Estimates, from a fitted model

ML-estimated atomic volume Ω [Å³]:
triclinic LuPH5CO7 [#2] is 10.4
SrDyZn4O7 is 13.2
Ge2Mn2Nd [I4/mmm] is 18.3
Ba5SSi2O12 is 16.7
In2TiO5 is 12.2
BaMg(SiO3)2 is 13.1
CsGaS2O6 is 16.4
Na2In2As3 is 25
CuO0.3S0.7 is 15.2
Si3Ni3Ag2 is 13.2
NaH6SiCo2OF3 is 9.6
SbBr5 is 37
NaInF4 is 12.6
La4BAsO9 is 14.9
Ni2InSn is 16.0
Na5PrH2SeF is 19.3
LaAsRuS is 21
BaNaSeF is 24
K4HgTe3S is 37
Ni8Sb8SeI is 18.9
Sr3LuTaGeO9 is 13.4
KLiTiO3 is 13.0
CsMo2H5N2O6 is 14.0
SrIr2(P2O7)2 is 12.4
Se2Rh3 is 16.1
CaVP2O8 is 11.7
Sc2NbW2Rh5 is 15.6
PdAlF5 is 12.1
Ni0.2Se0.8Si is 21
NiCu2P2 is 13.0
Sc3Rh4Ge13 is 17.1
cubic Rb2NaSc0.95Mn0.05F6 [#225] is 16.0